ML-r2SCAN+rVV10 predicts that orthorhombic Bi4Ba5Te4S7 (space group Imm2) has a zero point energy of 22.1 meV/atom.

ML-r2SCAN+rVV10 gives rhombohedral LuTlSe2 (space group R-3m) a zero point energy of 18.9 meV/atom.

ML-r²SCAN predicts that monoclinic In3YS6 (space group P21/m) has a zero point energy of 34.7 meV/atom.

ML-r2SCAN+U predicts that cubic perovskite potassium copper trifluoride has a zero point energy of 40.1 meV/atom.

ML-r²SCAN predicts that CoS (space group P63/mmc) has a zero point energy of 40.8 meV/atom.

ML-r²SCAN predicts that monoclinic Al6ZnNa2O11 (space group C2/c) has a zero point energy of 82 meV/atom.

ML-r2SCAN+rVV10 predicts that monoclinic Tl4GeS4 (space group Cc) has a zero point energy of 24.4 meV/atom.

ML-r²SCAN predicts that monoclinic CoCaP2 (space group Cc) has a zero point energy of 45.2 meV/atom.

ML-r²SCAN predicts that rhombohedral CsSbF6 (caesium hexafluoroantimonate) (space group R-3) has a zero point energy of 49.7 meV/atom.

ML-r²SCAN gives cubic Hf4Si7Ni2Rh16 (space group Fm-3m) a zero point energy of 36.9 meV/atom.

ML-r2SCAN+rVV10 predicts that tetragonal Sr2N (distrontium nitride) (space group I4/mmm) has a zero point energy of 32.1 meV/atom.

ML-r²SCAN gives rhombohedral Pd4La3 (space group R-3) a zero point energy of 15.6 meV/atom.

ML-r²SCAN predicts that Fe2Ge2O7 (space group Fd-3m) has a zero point energy of 74.1 meV/atom.

ML-r²SCAN gives rhombohedral Bi6TeO12 (space group R-3) a zero point energy of 52.1 meV/atom.

ML-r²SCAN gives Ba6HoSc(BO3)6 (space group R-3) a zero point energy of 84 meV/atom.

ML-r2SCAN+U gives tetragonal MnVCa2O6 (space group I-42m) a zero point energy of 65.0 meV/atom.

ML-r²SCAN gives monoclinic Lu7Na2Rb2Cs2Sb7O24 (space group C2) a zero point energy of 52.5 meV/atom.

ML-r2SCAN+rVV10 predicts that rhombohedral Ge6Te10Se11 (space group R-3m) has a zero point energy of 21.7 meV/atom.

ML-r²SCAN gives NiPd3 (space group Pm-3m) a zero point energy of 27.4 meV/atom.

ML-r²SCAN gives MnAl2RhW (space group P-3m1) a zero point energy of 40.8 meV/atom.

ML-r²SCAN predicts that cubic Co5LiS8 (space group F-43m) has a zero point energy of 50.8 meV/atom.

ML-r2SCAN+U gives orthorhombic Er2Cr2SbMoO12 (space group Immm) a zero point energy of 70.9 meV/atom.

ML-r2SCAN+rVV10 predicts that PdAlSn2 (space group R3m) has a zero point energy of 26.3 meV/atom.

ML-r2SCAN+rVV10 predicts that orthorhombic HgZnK2Te2As2 (space group Ibam) has a zero point energy of 20.2 meV/atom.

ML-r²SCAN gives Y2Ge3N4 (space group P42/n) a zero point energy of 60.6 meV/atom.

ML-r²SCAN gives orthorhombic Co2NiAsAuN (space group Fmmm) a zero point energy of 42.0 meV/atom.

ML-r²SCAN predicts that SrCoCr2O8 (space group R-3) has a zero point energy of 73.1 meV/atom.

ML-r2SCAN+rVV10 gives orthorhombic DyK2GeP7 (space group Ibam) a zero point energy of 40.7 meV/atom.

ML-r2SCAN+rVV10 gives monoclinic W4NiS8 (space group Cc) a zero point energy of 49.1 meV/atom.

ML-r²SCAN gives orthorhombic CoCa3Sr3N5 (space group P212121) a zero point energy of 48.9 meV/atom.

ML-r²SCAN predicts that rhombohedral Pt5Pd3Nb7Mn6 (space group R-3m) has a zero point energy of 28.8 meV/atom.

ML-r²SCAN gives orthorhombic Cu2Mg9Se5S5 (space group Fdd2) a zero point energy of 38.6 meV/atom.